Crystal  Space group  Method  Hole effective mass along the c axis [m₀]
Ca2Ba2SbAsO  I4mm  ML-r2SCAN+rVV10  3.3
Bi2PdPtZr2  I-42d  ML-DFT (r2SCAN)  0.73
BiCd3O3Cl3  Pnma  ML-DFT (r2SCAN)  8.9
RbLiThSe3  Cmcm  ML-r2SCAN+rVV10  2.96
SnZrNa2S4  P2/c  ML-r2SCAN+rVV10  0.64
Ag2SbGaS4  Pmn2_1  ML-DFT (r2SCAN)  1.27
K3Y3TeS8  P4/mmm  ML-r2SCAN+rVV10  7.6
Ag2La2O2TeS  P4mm  ML-DFT (r2SCAN)  2.42
CdRbCs7Sb2H8  Pnma  ML-DFT (r2SCAN)  4.2
RuBiRa2O6  P-1  ML-DFT (r2SCAN)  1.48
ZnHg2Cs3F9  R-3m  ML-r2SCAN+U+rVV10  3.4
LiCl  P6_3mc  ML-r2SCAN+rVV10  2.58
Bi2Mg3Lu4O12  P4/nmm  ML-DFT (r2SCAN)  7.5
NaK2As  P6_3/mmc  ML-r2SCAN+rVV10  6.4
CuPBr  R-3m  ML-r2SCAN+rVV10  2.53
Ag2PBS4  Pmn2_1  ML-DFT (r2SCAN)  1.55